Formula; Functional; Interface energy [J/m²]
TaNi3/silicon(111) interface, with interfacial Sn; ML-DFT (r2SCAN); 0.32